Rough figures, taken from calculations and perturbed at random.

With exchange and correlation described by approximate hybrid DFT (HSE06), the migration barrier (along [0 0 1]) for Al migration by the interstitial mechanism in SiO2 (P3221, α-quartz, charge +3) is 0.08 eV.
Approximate hybrid DFT (HSE06) predicts the top of the highest hop in which the guest moves for S migration by the vacancy mechanism in InP (F-43m, zinc-blende, on P's site, paired with a vacancy of P, charge 0) to be 1.39 eV.
In the case of an interstitial O atom at the Si0.5Ge0.5-on-Ge(001) interface (1.55·10¹⁴ at./cm²) (remark: the alloy is an ordered stand-in), the segregation energy (from the interior of Ge) from approximate hybrid DFT (HSE06) is -1.8 eV.
Note on C in place of Ge or Si at the interface of Ge on Si(111) (1.95×10¹⁴ per cm²): segregation energy (from the interior of Si) with approximate hybrid DFT (HSE06) is about 0.00 eV.
For an interfacial Zn impurity occupying the Al, Ga or In site in the In0.5Al0.5As-on-In0.5Ga0.5As(001) heterostructure (1.44·10¹⁴ at./cm²), the partition energy (inside In0.5Al0.5As less inside In0.5Ga0.5As) at the approximate hybrid DFT (HSE06) level of theory is about 0.24 eV.
Within approximate hybrid DFT (HSE06), the migration barrier (within the (0 0 1) plane) for migration of the nitrogen interstitial in bulk 2H-tungsten disulfide (neutral, unpaired electrons: 1) comes to about 2.4 eV.
If approximate r2SCAN+rVV10 is used for Fm-3m ThSe(100) on I41/amd Mo2N(001), the resulting work of separation is about 2.13 J/m².
